Estimates, from a fitted model

Columns: ML-estimated band gap [eV]; ML-estimated high-frequency dielectric constant; ML-estimated enthalpy of formation ΔH_f [eV/at.]; ML-estimated elastic modulus [gigapascals]
Cd0.08Co0.92O is 2.7, 5.4, -1.27, 166
Al0.56In0.44As is 1.7, 9.4, -0.46, 88
C0.95Si0.05 is 4.4, 5.8, 0.01, 832
Fe2AgS4 is 0.60, 10.7, -0.45, 59
Sr0.95Pb0.05F2 is 8.9, 2.11, -4.11, 88
C0.4Sb0.6 is 0.8, 11.6, 0.53, 40.1
Ba3Ag2(GeS4)2 is 2.7, 5.5, -1.29, 54
Sr5Nb4S15 is 1.5, 8.3, -1.63, 67
CdPtTeO6 is 2.5, 4.55, -1.11, 141
YAl3O6 is 7.1, 3.23, -3.61, 272
CsSc(SO3)2 is 5.5, 2.82, -2.23, 47.6
InHg4As0.91Br5.09 is 2.2, 5.5, -0.59, 23.2
Ag6AsS5Br is 1.4, 6.6, -0.19, 32.9
LaSiO3 is 5.8, 3.72, -3.54, 142
PCa6FO7 is 6.2, 2.98, -3.37, 129
Rb19Cd7As19H19C4N4 is 1.4, 5.3, -0.29, 26.2
Sr2Mg(FeO3)2 is 2.2, 4.25, -2.53, 153
In2Hg3Se6 is 1.0, 8.7, -0.42, 39.4
Cu2GeS2.87Se0.13 is 1.6, 9.1, -0.38, 81
La0.94Gd0.06F3 is 8.5, 2.56, -4.44, 105
NdGdO3 is 5.3, 4.39, -3.76, 172
KV2Cl3O13 is 2.8, 3.21, -0.84, 30.9
Na2Cd3(SeO3)4 is 4.8, 3.25, -1.30, 54
Si2H2Pb3Br2O4 is 2.9, 4.76, -1.44, 36.9
NdMn2O4 is 1.5, 5.2, -2.69, 154
InNa1.75Sb5.75S10.99Se0.01 is 1.7, 8.5, -0.48, 35.0
Ca3Ti3SiO11 is 3.5, 4.46, -3.40, 183
BaSmAuTe3 is 1.3, 8.8, -1.39, 50.0
Pr0.7La0.3ScO3 is 5.6, 4.43, -3.88, 218
SrHg0.1Cd0.9GeS4 is 3.1, 5.1, -1.12, 52
CdSiAg2S4 is 2.7, 5.5, -0.57, 47.8
Sr3CuAs2O9 is 2.8, 3.19, -2.33, 93